Within ML-DFT (r2SCAN), Ca5Rh2 in No. 160 is found to have a resistivity ρ at 300 K of 33.3 micro-ohm cm. Y2GaC2 in No. 139 was studied in ML-DFT (r2SCAN), where its resistivity ρ at 300 K equals 29.6 micro-ohm cm.